Approximate values: calculated results with some random noise added.

In approximate HSE06 hybrid DFT, the metastable transition level below conduction band (0/-1) associated with the complex formed by a Zr-for-Hf substitution and a Ca-for-Hf substitution in baddeleyite-type HfO2 (remark: the host may rearrange around Ca_Hf–Zr_Hf(0)) is about 4.38 eV.
Approximate r2SCAN meta-GGA | sulfur in ruthenium at 650 K | free energy of segregation to grain boundaries | about -1.22 eV
If you need the transition level above valence band (+1/-1) for the complex formed by an O vacancy defect and a Ga-for-Hf substitution in HfO4Zr (Pc, alloy with ordered site occupancy), approximate PBE0 gives about 4.0 eV.
According to approximate r2SCAN meta-GGA, the transition level above valence band (+1/0) for the complex formed by a substitutional Sn atom and a substitutional Mg atom in diamond (C) equals 0.11 eV.
The metastable transition level above valence band (0/-1) for the complex formed by the O self-interstitial and a Ga-for-Al substitution in alpha-Al2O3, according to approximate r2SCAN meta-GGA, is about 3.55 eV.
In the approximate r²SCAN+rVV10 with HSE06 band edges description of cubic Ge(111) with a trigonal SrZn2As2(0001) overlayer, the conduction offset (film less substrate) is 0.3 eV.
The short answer is that the approximate r²SCAN+rVV10 with HSE06 band edges valence offset (film less substrate) for pyrochlore Ca2Ta2O7(110) with a cubic CsAu(110) overlayer is 1.58 eV.
Estimated shift of the electron barrier for sample 11 of silicon contacted by amorphous Ti0.50Si0.50 with the Si atom at site 3 of plane 1 (adjacent to 6 Ti and 2 Si) replaced by Se (approximate HSE06 (Ansatz, unrelaxed)): 0.04 eV.
With exchange and correlation described by approximate HSE06 hybrid DFT, the metastable transition level below conduction band (+3/+2) for the complex formed by a Sc vacancy defect and a N-for-O substitution in cubic O3Sc2 (Ia-3) is about 4.85 eV.
The approximate HSE06 hybrid DFT result for the binding energy (positive if they attract) (Fermi level at the host's own trapped hole's level) of Ge on In's site next to Hf on In's site in bixbyite In2O3 (Ia-3) is -0.20 eV.
Q: What is the approximate r²SCAN+rVV10 with HSE06 band edges conduction offset (film less substrate) for orthorhombic In4Te3(010) with a tetragonal CdZnTe2(100) [zincblende (110)] overlayer? A: about 0.9 eV.
The approximate r²SCAN+rVV10 with HSE06 band edges prediction for the valence offset (film less substrate) of Pm-3m BaZrO3(100) on I-42m Cu2CdSnTe4(001) is about -2.04 eV.
For the complex formed by a Ga vacancy defect and a Zn-on-Ga antisite in GaInO4Zn (P2/m, alloy with ordered site occupancy) (remark: the host may rearrange around Zn_Ga–v_Ga(-1)), the transition level below conduction band (-1/-3) at the approximate HSE06 hybrid DFT level of theory is 1.05 eV.
